Approximate values from a learned model for possibly hypothetical materials

Q: What does ML-r²SCAN give for Zr2O4(CO2) (R-3m)?
A: The valence-band hole effective mass is 2.2 mₑ.

Task: estimate the ML-r²SCAN result for the (11-2) surface of Y2Zn3Si2 (C2/m).
Answer: WF 3.9 eV

Q: What does ML-r²SCAN+rVV10 give for the triclinic HfZrO4(101) [baddeleyite (-101)]/tetragonal Ba2HfS4(001) interface (remark: this method failed a lab check)?
A: The ideal work of separation is 1.1 J/m2.

Task: estimate the ML-r²SCAN result for BaCaPrMg3 (P4/nmm).
Answer: compression modulus 24 GPa

Task: estimate the ML-r²SCAN result for ZrV2Ru3 (P4/mmm).
Answer: predicted E_gap 0.0 eV

Task: estimate the ML-r²SCAN result for Hf3ZrSiN3 (Pm-3m).
Answer: predicted E_gap 0.0 eV

Task: estimate the ML-HSE06 + spin-orbit coupling result for InGaP (18.75% In)/AlAs (substrate: GaAs(110)) (remark: this method failed a lab check).
Answer: valence band offset E_v(In0.1875Ga0.8125P) − E_v(AlAs) 0.2 eV

Task: estimate the ML-r²SCAN result for ordered Ni2Sn0.5Ge0.5 (Pmn2_1).
Answer: predicted E_gap 0.0 eV

Task: estimate the ML-r²SCAN+rVV10 result for amorphous Si17Zr9.7Al9.4O56.9N7 (remark: a learned potential made the glass).
Answer: elastic modulus (E) 108 GPa

Task: estimate the ML-r²SCAN result for the (101) facet of Co5Si2Mn (I4/mcm).
Answer: specific surface energy 2.2 J/m2

Q: What does ML-r²SCAN give for Mg10Al8SnP4 (R-3m)?
A: The predicted E_gap is 0.0 eV.

Task: estimate the ML-r²SCAN+rVV10 result for Cs2Ac2NpO6 (C2/m).
Answer: effective mass of electrons 3 mₑ

Task: estimate the ML-r²SCAN+rVV10 with HSE06 band edges result for a fcc Au(100) contact on tetragonal NdOBr(001) (remark: this method failed a lab check; 4f levels left out).
Answer: E_c − E_F at the interface 2.2 eV

Task: estimate the ML-r²SCAN result for bromotrifluoromethane (Cmc2_1) (at 300 K).
Answer: isotopically pure κ_ph 0.9 W m⁻¹ K⁻¹

Q: What does ML-r²SCAN+U+rVV10 give for RbMgVCl6 (C2)?
A: The effective mass of electrons is 18 mₑ.

Q: What does ML-r²SCAN give for Cu2Ge2IrAu2 (Cmmm)?
A: The compression modulus is 140 GPa.